Estimated by a model fitted to DFT

## 4H-SiC, sulfur-sodium pair (S_C–Naᵢ)
ML-estimated HSE results
remark: shallow levels aren't counted
E_CBM - E(+2/+1): 1.08 eV

## ZnO, lanthanum-tin pair (La_Zn–Sn_Zn)
ML-predicted HSE results
remark: shallow levels aren't counted
E_CBM - E(+2/+1): 0.47 eV

## Si, vacancy-cobalt pair (Vac_Si–Coᵢ)
ML-predicted HSE results
remark: shallow levels aren't counted
E_CBM - E(+1/0): 1.01 eV

## monoclinic HfO₂, titanium-manganese pair (Ti_Hf–Mnᵢ)
surrogate HSE results
remark: shallow levels aren't counted
E_CBM - E(+2/+1): 3.05 eV